A fitted model's guesses

We ran ML-r2SCAN+rVV10 with HSE06 band edges on monolayer BiOBr on PdBi2 (remark: this method failed a lab check) and found that its electron barrier is -0.44 eV.

We ran ML-r2SCAN+rVV10 on HgRh3 in P21/c, monoclinic and found that its predicted band gap is 0.00 eV.

We ran ML-r2SCANh on ordered Zn0.75Hg0.25S in I-42m, tetragonal and found that its electronic permittivity is 5.73.

When TeSnS3 in C2/m, monoclinic is calculated with ML-r2SCAN and r2SCAN+rVV10, the electronic permittivity is 12.3.

We ran ML-r2SCAN+rVV10 on CsGa3Te4 in P-3m1 (at 300 K) and found that its isotopically pure lattice thermal conductivity is 1.69 W/(m K).

When the Fr self-interstitial (Fr_{i}) in Fr4Pd(PO4)2 in P-1, triclinic is calculated with ML-r2SCAN+rVV10 with HSE06 band edges (remark: further charges may be stable), the transition level above valence band (0/-1) is 3.44 eV.

We ran ML-r2SCAN meta-GGA on Ta6IrBi2 in P-62m, hexagonal and found that its energy of formation is 0.05 eV/atom.

We ran ML-r2SCAN+rVV10 on amorphous aluminum lanthanum oxynitride (Al0.79La0.21O1.39N0.073) (remark: a learned potential made the glass) and found that its formation energy is -3.24 eV/atom.

When amorphous S0.92Ga0.08 is calculated with ML-r2SCAN meta-GGA (remark: a learned potential made the glass), the static dielectric constant is 5.51.

We ran ML-r2SCAN+rVV10 on Si7H4OCl2 in P21, monoclinic and found that its hole mass is 1.23 m_e.

When the (001) surface of FeNi2ZnC in P4/mmm is calculated with ML-r2SCAN meta-GGA, the adsorption energy of H by r2SCAN is -0.46 eV.

We ran an ML model of a dielectric-dependent hybrid + spin-orbit coupling on BaZr0.5Sn0.5O3/Ba0.5Sr0.5HfO3 on Sr0.5Pb0.5SnO3(001) (remark: this method failed a lab check) and found that its hole barrier from the first layer into the second is -0.07 eV.

We ran ML-r2SCAN+rVV10 on amorphous P36S64 (remark: a learned potential made the glass) and found that its density is 2.29 g/cm³.

We ran an ML model of a learned potential on amorphous Se0.47S0.33As0.13Ge0.07 and found that its density is 3.42 g/cm³.

When Ca2Tb2Re4Si3Pt2 in Pn-3m, cubic is calculated with ML-r2SCAN meta-GGA, the shear modulus is 63 GPa.

When Sc3GaC in Pm-3m, cubic is calculated with ML-r2SCAN meta-GGA, the bulk modulus is 107 GPa.